These calculated values have been blurred a little, so none is exact

We ran approximate HSE06 on Si on Y's site next to a vacancy of O in bixbyite Y2O3 and found that its thermodynamic -1/-3 level above the valence band is 5.19 eV.
When the Si_C-C_i pair in diamond (C) is calculated with approximate HSE06, the binding energy (attraction positive) for Si_C(0) + C_i(+1) → Si_C–C_i(+1) is 0.99 eV.